Compound; Symmetry; Case; Method; Remark; Result
In2Ca3P4 (101) surface; #15; from the bulk band edges; ML-HSE; -; ionization potential 4.02 eV
amorphous Ge13S79Te8; -; -; ML-r2SCAN+rVV10; a learned potential made the glass; elastic modulus 11.8 GPa